Machine-learning estimates, not calculations

With ML-predicted r2SCAN+rVV10, we obtain for P63/mmc PdTe(10-10) on C2/m MgV2O6(001) (remark: this method failed a lab check: work of separation) a work of separation of 0.25 J/m². With ML-predicted r2SCAN+rVV10, we obtain for LiBr(100) deposited on MgAl2O4(100) a work of separation of 1.16 J/m². With ML-predicted r2SCAN+rVV10, we obtain for Al(001) on AlN(10−10) (wurtzite structure) (remark: this method failed its lab check) a work of separation of 2.15 J/m². With ML-predicted r2SCAN+rVV10, we obtain for FeAl3Si2(110) deposited on Cr2AlC(0001) a work of separation of 4.29 J/m².